Crystal; Space group; System; Theory; Remark; Result
CoRuF6; R-3, rhombohedral; -; ML-r²SCAN; without LO-TO splitting; top optical phonon 604 cm-1
Ta host with Sn solute at T = 550 K; -; -; ML-r²SCAN; -; free energy of segregation to grain boundaries -0.45 eV
Gd3TiMn7O19; Pbam, orthorhombic; -; ML-r2SCAN+U and HSE06; -; static permittivity 16.9
ErZnTl(11-21) surface; P63/mmc, hexagonal; -; ML-r²SCAN; -; work function 3.84 eV
amorphous Ge28Sb8S64; -; -; ML-r2SCAN+rVV10; a learned potential made the glass; Young's modulus 17.3 GPa
Zr7TiO16; P1, triclinic; F_i; an ML model of the study of a defect (r2SCAN, against HSE06's band edges); further charges may be stable; defect's formation energy in mid-gap, under the growth that favours it 1.50 eV
La2Ni3 on Si(001); -; -; ML-r2SCAN with HSE06 band edges; this method failed a lab check; electron barrier 0.31 eV
YSnO3(NO3); Cmce, orthorhombic; -; ML-r2SCAN+rVV10; -; hole mass 3.13 m_e
TaCoB3; Cmcm, orthorhombic; -; ML-GGA-PBEsol; -; bulk modulus 322 GPa
Ba-doped In2O3 glass (8 cation % Ba); -; -; ML-r2SCAN+rVV10; a learned potential made the glass; formation energy -1.86 eV/atom
FrLa4NbSb2Br4O11; P21; Nb and Br on each other's sites, charge: 0; ML-r²SCAN; -; energy to exchange two nearby atoms 6.04 eV
Al-Si-La-Mg-O glass (cation ratio Al:Si:La:Mg = 56:28:9:7); -; -; ML-r²SCAN; a learned potential made the glass; formation energy -3.12 eV/atom
Mg2SeS; I-42d, tetragonal; -; ML-r²SCAN; without LO-TO splitting; top optical phonon 345 cm-1
ScInIrO6; P321, trigonal; -; ML-r²SCAN; -; energy of formation -1.87 eV/atom
Bi-Ba-Ga-O glass (cation ratio Bi:Ba:Ga = 68:23:9); -; -; ML-r2SCAN+rVV10; a learned potential made the glass; formation energy -1.67 eV/atom
Si0.711B0.256C0.033:H glass (10 at.% H, 2.414 g/cm3); -; -; ML-r2SCAN+rVV10; a learned potential made the glass; formation energy 0.29 eV/atom
1L MoSSe (Se side down) contacted by HfSiS; -; -; ML-r2SCAN+rVV10; -; unrelaxed work of separation 0.30 J/m²
BaSr4Pd; C2/c; (21-1) surface; ML-RPBE; -; adsorption energy of H by RPBE -0.53 eV
Zr3Si2/Ge(001); -; -; ML-r²SCAN; -; interface energy 0.43 J/m²
hexagonal V2AlC(0001) contact to cubic AlAs(111)A; -; -; ML-r2SCAN+rVV10 with HSE06 band edges; this method failed a lab check; electron barrier 0.81 eV
Ba5TiCo5B3(112) surface; Pmm2, orthorhombic; -; ML-r²SCAN; -; surface energy 0.52 J/m2
As2Se3; R-3m; neutral As vacancy, As-rich; ML-r2SCAN+rVV10; -; defect formation energy 1.05 eV
Zr4NiSi4(31-1) surface; C2/m, monoclinic; -; ML-r²SCAN; -; work function 4.11 eV
cubic Lu2Ti2O7(100) with a hexagonal ZrNi3(10-10) overlayer; -; -; ML-r2SCAN+rVV10; this method failed a lab check; work of separation 1.94 J/m²
Bi2SrMnO6; P21/c, monoclinic; -; ML-HSE; -; electronic permittivity 6.09
WB2 on H-terminated diamond(110); -; -; ML-r²SCAN; -; interface energy 1.55 J/m²
PuCoSi2; P21/m; -; ML-r²SCAN; -; estimated band gap 0.00 eV
ZnC2O4; P21/c; (001) surface, from the bulk band edges; ML-r2SCAN+U; -; ionization energy 8.10 eV
La4Al2O9; P21/c; neutral Al vacancy, Al-rich; ML-r²SCAN; -; defect formation energy 11.10 eV
Ba2MgZn5; P1, triclinic; Mg/Zn site exchange, charge: 0; ML-r²SCAN; -; energy to exchange two nearby atoms -0.12 eV
Zr; P63/mmc; dilute Y solute; ML-r²SCAN; -; heat of solution from its element 0.35 eV
β-Al1.5Ga0.5O3/β-Al1.25In0.25Ga0.5O3 on β-AlGaO3(−201); -; -; an ML model of a dielectric-dependent hybrid with spin–orbit coupling; this method failed a lab check; electron barrier from the first layer into the second -0.52 eV